Rough figures, taken from calculations and perturbed at random.

For Ga migration by the interstitial mechanism in SiO2 (P3221, α-quartz, charge +3), the upper-bound migration barrier for 3D percolation at the approximate r²SCAN level of theory is 1.60 eV.
The value we adopt for the approximate HSE06 binding energy (positive if bound) for Ge_C⁰ + O_C⁰ -> (Ge_C–O_C)⁰ of an O–Ge defect pair (O_C–Ge_C) in diamond (C) is 2.13 eV.
Approximate r2SCAN (VASP, relaxed, k points: 4, spin orbit: False) predicts the segregation energy E_seg from the bulk for In-doped a-Ni0.50(Si,Ge)0.50/Si0.5Ge0.5 contact sample 3 (dopant on Si site 1, plane 5, coordination: 2 Ge + 2 Si) to be -0.19 eV.
The approximate HSE06 number for the ε(0/−1) − E_v of a Li–Cu defect pair (Li_i–Cu_Ga) in zinc-blende GaAs (F-43m) is 0.2 eV.
Density functional theory with approximate r2SCAN+rVV10 with HSE06 band edges puts the conduction band offset (Zr3GeO8 relative to SiO2) for Zr3GeO8 (001) (I-42m) grown on SiO2 (001) (P41212) at -1.30 eV.
